Estimates for ideal, clean interfaces

With ML-predicted r2SCAN+rVV10, we obtain for the rhombohedral LiCoO2 (0001)/α-SnWO4 (010) interface a work of separation of 1.12 J/m².
Calculations on the hexagonal Tm (10-11)/hexagonal ZrB2 (0001) interface with ML-predicted r2SCAN+rVV10 yield a work of separation of 4.55 J/m².
Calculations on the monoclinic HfS3 (001)/trigonal CaMg2As2 (0001) interface with ML-predicted r2SCAN+rVV10 yield a work of separation of 0.54 J/m².
With ML-predicted r2SCAN+rVV10, we obtain for Fd-3m YPt2(100) on P-4m2 Ga2AsP(100) [zincblende (110)] (remark: this method failed a lab check: work of separation) a work of separation of 1.95 J/m².
Calculations on the trigonal SiTe2 (0001)/β-Ag2MoO4 (111) interface with ML-predicted r2SCAN+rVV10 (remark: this method failed a lab check: work of separation) yield a work of separation of 0.51 J/m².
With ML-predicted r2SCAN+rVV10, we obtain for the trigonal ZrTe2 (0001)/SiC (111)A (F-43m) interface (remark: this method failed a lab check: work of separation) a work of separation of 0.74 J/m².
With ML-predicted r2SCAN+rVV10, we obtain for the fluorite-structured ThO2 (111)/Hf (0001) interface (remark: this method failed a lab check: a work of adhesion's change between two substrates) a work of separation of 1.64 J/m².
With ML-predicted r2SCAN+rVV10, we obtain for the hexagonal WC (10-11)/orthorhombic Ta3S2 (010) interface a work of separation of 1.73 J/m².
Calculations on the MAX-phase V2GaC (0001)/orthorhombic BeSiN2 (010) interface with ML-predicted r2SCAN+rVV10 (remark: this method failed a lab check: work of separation) yield a work of separation of 3.39 J/m².
With ML-predicted r2SCAN+rVV10, we obtain for Pnma ZrGe(001) on Pnma PtSi(101) a work of separation of 2.63 J/m².
With ML-predicted r2SCAN+rVV10, we obtain for the tetragonal BaNb4O6 (001)/orthorhombic ZrPtGe (001) interface a work of separation of 1.49 J/m².
Calculations on the tetragonal Zr2Ni (110)/hexagonal FeSn (10-10) interface with ML-predicted r2SCAN+rVV10 yield a work of separation of 3.54 J/m².
With ML-predicted r2SCAN+rVV10, we obtain for the L10 NbIr (100)/cubic PtP2 (100) interface (remark: this method failed a lab check: work of separation) a work of separation of 3.71 J/m².
With ML-predicted r2SCAN+rVV10, we obtain for In(101) on W2C(101) (ζ-Fe2N structure) (remark: this method has passed no lab check, and failed one on pairs that react) a work of separation of 2.55 J/m².
Calculations on R-3m Y2C(0001) on P-62m Pd2Si(10-10) with ML-predicted r2SCAN+rVV10 yield a work of separation of 3.55 J/m².
Calculations on the rhombohedral RbTbSe2 (10-11)/tetragonal AgGaSe2 (110) interface with ML-predicted r2SCAN+rVV10 yield a work of separation of 0.36 J/m².